# Neural-network predictions (not simulated directly)

We ran ML-r2SCAN on intermetallic La3Ir7Zn2 in R-3m, rhombohedral and found that its predicted band gap is 0.00 eV. We ran ML-r2SCAN+rVV10 on the mercury aluminum telluride HgAl2Te4 in P4/nmm, tetragonal and found that its predicted band gap is 1.14 eV. When Sc2FeAlO6 in Cc is calculated with ML-r2SCAN+U, the predicted band gap is 2.66 eV. When the hafnium nitride Hf2N3 in Cm, monoclinic is calculated with ML-r2SCAN, the predicted band gap is 1.31 eV. When intermetallic CaCu2In in Fm-3m, cubic is calculated with ML-r2SCAN+rVV10, the predicted band gap is 0.00 eV. We ran ML-r2SCAN+rVV10 on the hafnium vanadium bromide Hf3VBr8 in C2/m, monoclinic and found that its predicted band gap is 0.70 eV. When the rubidium lanthanum palladium oxide RbLaPdO3 in C2/m, monoclinic is calculated with ML-r2SCANh, the predicted band gap is 1.68 eV. When the zinc palladium phosphide ZnPdP6 in C2/m, monoclinic is calculated with ML-r2SCAN, the predicted band gap is 0.00 eV. When the nickel indium arsenide Ni3InAs3 in P21, monoclinic is calculated with ML-r2SCAN+rVV10, the predicted band gap is 0.00 eV. We ran ML-r2SCAN+rVV10 on ordered Na0.5Li0.5BeAs in P4/nmm, tetragonal and found that its predicted band gap is 1.47 eV. We ran ML-r2SCAN on Be3Sr3SbP2O12F3 in P1, triclinic and found that its predicted band gap is 4.82 eV. When Y16Te3P9C4 in Amm2 is calculated with ML-r2SCAN+rVV10, the predicted band gap is 0.00 eV. We ran ML-r2SCAN on intermetallic ScIn in P4/mmm, tetragonal and found that its predicted band gap is 0.00 eV. When Ca2MgO2At2 in C2/m is calculated with ML-r2SCAN+rVV10, the predicted band gap is 3.41 eV. When the osmium iridium platinum boride Os2IrPt3B4 in P-4m2, tetragonal is calculated with ML-r2SCAN, the predicted band gap is 0.00 eV. When Cu2SiO3 in P212121 is calculated with ML-r2SCAN, the predicted band gap is 1.08 eV. When Ga3SiCN3 in P3m1 is calculated with ML-r2SCAN+rVV10, the predicted band gap is 2.76 eV. When the zirconium zinc arsenide Zr5Zn4As in P4/mmm, tetragonal is calculated with ML-r2SCAN, the predicted band gap is 0.00 eV. When CdMgLi6Sr3Te2S6 in P3m1, trigonal is calculated with ML-r2SCAN+rVV10, the predicted band gap is 1.92 eV. We ran ML-r2SCAN on the silver ruthenium oxide Ag4Ru4O13 in P2/c, monoclinic and found that its predicted band gap is 0.00 eV. When the lanthanum aluminum oxide La3AlO5 in P4/mmm, tetragonal is calculated with ML-r2SCAN, the predicted band gap is 0.00 eV. We ran ML-r2SCAN+rVV10 on Gd2TeSe2 in R3m, rhombohedral and found that its predicted band gap is 1.73 eV. We ran ML-r2SCAN+rVV10 on Ag3TeS4 in Pmn21, orthorhombic and found that its predicted band gap is 0.00 eV. When Zr5Al3S in P63/mcm is calculated with ML-r2SCAN, the predicted band gap is 0.00 eV.